These calculated values have been blurred a little, so none is exact

Compound, System, Theory, Remark, Binding energy of the complex for EF at midgap (positive = bound) [eV]
wurtzite gallium nitride, gallium self-interstitial complexed with a scandium-on-gallium substitution, approximate hybrid DFT (HSE06), Sc_Ga–Ga_i(+3) has rearranged away from the named sites, 1.55